Estimates for ideal, clean interfaces

Nb₄AlC₃(0001) on Pb(100) / ML-predicted r²SCAN+rVV10 / W_sep: 2.3 J/m^2
ScAl₃N₄(010) [wurtzite (11-20)] on InGaO₃(0001) / ML-predicted r²SCAN+rVV10 / W_sep: 2.7 J/m^2